antimony(III) sulfide (R-3m, #166) by ML-r2SCAN+rVV10 → 33 component of the elastic stiffness tensor in Voigt notation 37 GPa
InSnAsO6 (P-31c, #163) by ML-r2SCAN with spin–orbit coupling → valence-band spin splitting 0.00 meV
Mg2FeCoO6 (Ia-3, #206) by ML-DFT-r2SCAN → maximum magnetic moment on an individual atom 3.27 μ_B
Sr3HoNi2B2Ir10 (P-3, #147) by ML-DFT-r2SCAN → minimum unscreened plasma frequency 1.76 eV
La2Ni4Zn5 (Fmmm, #69) by ML-DFT-r2SCAN → reflectivity at 450 nm 51.7 %
Pt7Zn (Fm-3m, #225) by ML-DFT-r2SCAN → imaginary dielectric function ε2 (interband only) at 1.25 eV 32.7
RhTlS2 (R-3m) by ML-DFT-r2SCAN → 44 component of the elastic stiffness tensor in Voigt notation 28.9 GPa
Ag3(TeO3)(OH) (P21/m, #11) by ML-r2SCAN+rVV10 → widest gap in the phonon density of states 2422 cm⁻¹
PbGa2Br8 (C2/m) by ML-r2SCAN+rVV10 shifted to the HSE06 gap → Abbe no. 20.8
YSc(PO4)2 (I-4m2) by ML-DFT-r2SCAN → total infrared intensity 10940 km/mol
MgHfLu (I4mm, #107) by ML-DFT-r2SCAN → imaginary dielectric function ε2 (interband only) at 2 eV 22.3
Ag2HgGeS4 (P1, #1) by ML-DFT-r2SCAN → vibrational contribution to the free energy at 600 K -190 meV per atom
Cu2TaAl (P63/mmc, #194) by ML-DFT-r2SCAN → C_abs/V of a small sphere in water (700–1350 nm) 3.88 μm²/μm³
SrAg4As2 (P42/mnm, #136) by ML-DFT-r2SCAN → 44 component of the elastic stiffness tensor in Voigt notation 33.3 GPa
Y4Pd2GaGe4 (C2/m, #12) by ML-DFT-r2SCAN → rms Fermi velocity ⟨v_F²⟩^(1/2) 3.87 ×10⁵ m/s
hexagonal Sr(10-11) covered by monoclinic Pb2O3(10-1), lattice match 3 by ML-r2SCAN+rVV10 → minimum interfacial distance 2.24 Å
Ag2PdPt3S8 (P2/m) by ML-r2SCAN with spin–orbit coupling → SOC-induced conduction-band spin splitting 0.0 meV
C18H19N (C2, #5) by ML-DFT-r2SCAN → IR intensity of the most intense mode 602 km/mol
Ca4Mn3O10 (I4/mmm, #139) by ML-r2SCAN+U shifted to the HSE06 gap → ordinary refractive index at 589 nm 2.58
In0.6875Ga0.3125As/In0.6875Al0.3125As on Zn0.6875Mg0.3125Se(001) by ML-HSE06 with spin–orbit coupling → estimated Eg(In0.6875Al0.3125As) 1.03 eV
Te4Ir4SeS3 (C2) by ML-DFT-r2SCAN → maximum thin-film energy harvesting figure of merit 0.20 GPa
CaIn2B28 (P1, #1) by ML-DFT-r2SCAN → E(VB) − E(VB−1) 0.301 eV
In4N (Pm-3m, #221) by ML-DFT-r2SCAN → reflectivity at 633 nm 70.9 %
rock-salt potassium hydride by ML-r2SCAN+rVV10 and r2SCAN → wavenumber of the most intense infrared band 389 cm⁻¹
SrZr(AsO4)2 (R3c) by ML-r2SCAN with spin–orbit coupling → valence-band spin-splitting strength αv 0.0728 eV Å
InCO3 (Pm, #6) by ML-DFT-r2SCAN → electron density-of-states effective mass 1.45 m_e
CaMnOSe (Cmc21, #36) by ML-DFT-r2SCAN → m*h,∥c 4.4 m_e
HfNi23B6AuN (P63mc, #186) by ML-DFT-r2SCAN → reflectance at the local minimum of the reflection spectrum 49.0 %
TlPb7Te8 (Fm-3m, #225) by ML-r2SCAN+rVV10 → reflectivity at 633 nm 58.2 %
ZnAs2F8 (C2/c, #15) by ML-r2SCAN+rVV10 shifted to the HSE06 gap → estimated energy difference ΔE (absorption onset minus band gap) 0.141 eV
LaScSi2 (Cmcm, #63) by ML-DFT-r2SCAN → absorptive part ε2 of the complex permittivity for 633 nm light 16.2
K4SrTiF11 (Pnma, #62), at 300 K by ML-DFT-r2SCAN → lattice thermal diffusivity (D_lat) 0.369 mm²/s